a-La2O3–SiO2–SrO (70.9 mol% La2O3, 15.4 mol% SiO2, 13.7 mol% SrO) by ML-r2SCAN+rVV10 (remark: a learned potential made the glass) => Young's modulus 75 GPa
a-HfO2–ZnO (92 mol% HfO2, 8 mol% ZnO) by ML-r2SCAN+rVV10 (remark: a learned potential made the glass) => Young's modulus 148 GPa
Zr58Ta39Si3 metallic glass (at.%) by ML-r²SCAN (remark: a learned potential made the glass; the modulus is about 15% above a fully relaxed glass's) => Young's modulus 83 GPa
amorphous Ge21Sb10Se69 by ML-r2SCAN+rVV10 (remark: a learned potential made the glass) => Young's modulus 14.9 GPa
a-SiO2–La2O3 (91.9 mol% SiO2, 8.1 mol% La2O3) by ML-r2SCAN+rVV10 (remark: a learned potential made the glass) => Young's modulus 64 GPa
a-Ta2O5–GeO2–SiO2–La2O3 (44.7 mol% Ta2O5, 33.3 mol% GeO2, 15.2 mol% SiO2, 6.8 mol% La2O3) by ML-r2SCAN+rVV10 (remark: a learned potential made the glass) => Young's modulus 79 GPa
a-TiO2–GeO2–MgO (76 mol% TiO2, 17 mol% GeO2, 7 mol% MgO) by ML-r2SCAN+rVV10 (remark: a learned potential made the glass) => Young's modulus 111 GPa
a-H31N6Si63 (mass density 1.900 g cm⁻³) by ML-r2SCAN+rVV10 (remark: a learned potential made the glass) => Young's modulus 62 GPa
amorphous Si71Al14Sr15 oxide by ML-r2SCAN+rVV10 (remark: a learned potential made the glass) => Young's modulus 67 GPa
amorphous Ta48Nb37Ba15 oxide by ML-r2SCAN+rVV10 (remark: a learned potential made the glass) => Young's modulus 69 GPa
a-Ta41B43H16 (at.%, mass density 1.986 g cm⁻³) by ML-r2SCAN+rVV10 (remark: a learned potential made the glass) => Young's modulus 237 GPa
a-Zn80Ta17O3 (at.%, mass density 2.577 g cm⁻³) by ML-r2SCAN+rVV10 (remark: a learned potential made the glass) => Young's modulus 127 GPa
a-HfO2-TiO2 (molar ratio 83:17) by ML-r2SCAN+rVV10 (remark: a learned potential made the glass) => Young's modulus 147 GPa
a-Si0.81Sr0.19O0.69N0.75 by ML-r2SCAN+rVV10 (remark: a learned potential made the glass) => Young's modulus 123 GPa
a-Al2O3–GeO2–SiO2 (32.5 mol% Al2O3, 41.1 mol% GeO2, 26.5 mol% SiO2) by ML-r2SCAN+rVV10 (remark: a learned potential made the glass) => Young's modulus 94 GPa
amorphous Fe89P11 by ML-r²SCAN (remark: a learned potential made the glass; the modulus is about 15% above a fully relaxed glass's) => Young's modulus 145 GPa